Surrogate-model predictions

surrogate r2SCAN+rVV10 run on tetragonal InGaAs2 (001) [zincblende (100)] covered by cubic YbHg (100) (remark: this method failed a lab check: work of separation) finished: work of separation = 2.07 J/m²
surrogate r2SCAN+rVV10 run on tetragonal TaRu (110) covered by α-Co2Si (001) finished: work of separation = 4.57 J/m²
surrogate r2SCAN+rVV10 run on orthorhombic YCuS2 (100) covered by SnSe (010) (Cmcm) finished: work of separation = 0.37 J/m²
surrogate r2SCAN+rVV10 run on Fm-3m Yb(111) on P63/mmc V2GaC(0001) finished: work of separation = 2.67 J/m²
surrogate r2SCAN+rVV10 run on β-Co (110) covered by L12-ordered CuAu3 (100) finished: work of separation = 3.57 J/m²
surrogate r2SCAN+rVV10 run on tetragonal Nb3B2 (100) covered by hexagonal Pt2Si3 (10-10) finished: work of separation = 3.54 J/m²
surrogate r2SCAN+rVV10 run on orthorhombic Sc2Te3 (001) covered by cubic NaBr (110) finished: work of separation = 0.76 J/m²
surrogate r2SCAN+rVV10 run on orthorhombic Ni2Si (100) covered by orthorhombic PdGe (011) finished: work of separation = 2.78 J/m²
surrogate r2SCAN+rVV10 run on AlB2-type ThNi2 (10-11) covered by 1T-PtTe2 (0001) finished: work of separation = 1.64 J/m²
surrogate r2SCAN+rVV10 run on TiAl (101)–Al-ended Nb2AlC (0001) (211 MAX structure) interface (remark: this method has passed no lab check, and failed one on pairs that react) finished: work of separation = 3.31 J/m²
surrogate r2SCAN+rVV10 run on orthorhombic LaYO3 (100) covered by cubic BAs (110) finished: work of separation = 1.23 J/m²
surrogate r2SCAN+rVV10 run on P-3m1 Sb2Te(0001) on P63mc MoN(10-11) finished: work of separation = 1.51 J/m²
surrogate r2SCAN+rVV10 run on tetragonal MnF2 (100) covered by rutile-type RuO2 (110) (remark: this method failed a lab check: work of separation) finished: work of separation = 0.85 J/m²
surrogate r2SCAN+rVV10 run on tetragonal ZnGa2Te4 (100) covered by NaCl-type TbTe (100) (remark: this method failed a lab check: work of separation) finished: work of separation = 0.67 J/m²
surrogate r2SCAN+rVV10 run on Im-3m Mo(110) on P63/mmc Co(0001) finished: work of separation = 5.14 J/m²
surrogate r2SCAN+rVV10 run on hexagonal MgTe (10-10) covered by hexagonal SrPd5 (11-21) (remark: this method failed a lab check: work of separation) finished: work of separation = 1.48 J/m²
surrogate r2SCAN+rVV10 run on half-Heusler ZrCoBi (100) covered by C11b TaNi2 (001) (remark: this method failed a lab check: work of separation) finished: work of separation = 3.25 J/m²
surrogate r2SCAN+rVV10 run on Aem2 Ta3S2(010) on P4/nmm CuMnAs(001) finished: work of separation = 1.17 J/m²
surrogate r2SCAN+rVV10 run on orthorhombic PdGe (011) covered by hexagonal V2AlC (0001) finished: work of separation = 3.39 J/m²
surrogate r2SCAN+rVV10 run on rhombohedral CaCO3 (10-11) covered by hexagonal Hf3Al3C5 (0001) (remark: this method failed a lab check: work of separation) finished: work of separation = 1.11 J/m²
surrogate r2SCAN+rVV10 run on rhombohedral NiS (02-21) covered by tetragonal Zr3Te (110) finished: work of separation = 4.49 J/m²
surrogate r2SCAN+rVV10 run on NaCl-type NaH (100) covered by cubic Laves phase ScNi2 (100) (remark: this method failed a lab check: work of separation) finished: work of separation = 1.52 J/m²
surrogate r2SCAN+rVV10 run on Cu3Au (111)–SrMoO3 (110) (cubic perovskite structure) interface (remark: this method has passed no lab check, and failed one on pairs that react) finished: work of separation = 1.42 J/m²
surrogate r2SCAN+rVV10 run on Ti(0001) on BaWO4(101) (scheelite structure) (remark: this method failed a lab check: a work of adhesion's change between two substrates) finished: work of separation = 1 J/m²